ML estimates for known or invented materials (not calculations)

Q: What does ML-r2SCAN+rVV10 give for Be(0001) deposited on corundum-type Ga2O3(0001) (remark: this method failed a lab check)?
A: The interface separation energy is 1.21 J/m².

Task: estimate the ML-r2SCAN+rVV10 result for TiN(001) deposited on HfSiO4(100) (remark: this method failed a lab check).
Answer: interface separation energy 0.78 J/m²